Every entry in this file is a machine-learned estimate of what the listed functional would return, not a calculated or measured result. Some random noise has been added.

As for a nearest-neighbor H_i–Ta_W pair in 2H-tungsten disulfide, the binding energy for neutral defects (positive if bound) with ML-predicted hybrid DFT (HSE06) comes out at 1.7 eV.
In the ML-predicted hybrid DFT (HSE06) description of the product of the palladium adatom falling into a vacant Se site in 1L tungsten diselenide, the neutral-state binding energy is 3.2 eV.
The ML-predicted hybrid DFT (HSE06) result for the E<sub>bind</sub> (positive means attraction) for neutral pair from neutral constituents of the tungsten–selenium complex (W<sub>i</sub>–Se<sub>O</sub>) in ceria (CeO<sub>2</sub>) (Fm-3m, no. 225) is about -0.1 eV.
ML-predicted hybrid DFT (HSE06) | a vacancy of Ce next to Fe on Ce's site in fluorite CeO2 | association energy (neutral defects, positive if bound) | 0.1 eV
